Predictions of a model fitted to DFT for materials that may not exist.

compound  space group  case  theory  remark  result
monoclinic Se3H6ClNaO4  P21/c  -  ML-r2SCAN+rVV10  -  effective mass of holes 6 m_e
amorphous Ta2O5–Bi2O3–TiO2 (60.2 mol% Ta2O5, 16.8 mol% Bi2O3, 23 mol% TiO2)  -  -  ML-r2SCAN+rVV10  a learned potential made the glass  Young's modulus 85 GPa
YAl(BO3)2  R-3  -  ML-r2SCAN+U and HSE06  -  ε(0) 10
La4Ta2WO14  C2/c  -  ML-r2SCAN, quasi-harmonic to first order  -  direction-averaged linear expansion coefficient αL(300 K) computed with the r2SCAN functional 9 ppm/°C
Dy2Ni3Au5  Ibam  -  ML-DFT-r2SCAN  -  K0 133 GPa
tetragonal Mn2CoAu  P4/mmm  -  ML-DFT-r2SCAN  -  plasma frequency 4.5 eV
amorphous ZrO2–Al2O3–TiO2–HfO2 (56.2 mol% ZrO2, 12.4 mol% Al2O3, 21.3 mol% TiO2, 10.1 mol% HfO2)  -  -  ML-r2SCAN with HSE06's shift  a learned potential made the glass; this method failed a lab check  predicted E_Tauc 4.4 eV
cubic Ti3SeS3  I4132  point defect V_Ti×, μ_Ti at the Ti-rich limit  ML-DFT-r2SCAN  -  formation energy E_f 2.1 eV
Ba in Ru at 400 K  -  -  ML-DFT-r2SCAN  -  free energy of solute segregation to grain boundaries -1.9 eV
amorphous W25Te32Se32S11 (at.%)  -  -  ML-r2SCAN+rVV10  a learned potential made the glass  formation energy per atom -0.3 eV/atom
orthorhombic Ag2SiTe2Se  Cmc21  (100) slab  ML-r2SCAN+rVV10  -  E_vac − E_VBM 5.2 eV
trigonal Hf3CaAl2  P-3m1  -  ML-DFT-r2SCAN  -  plasma frequency 2.7 eV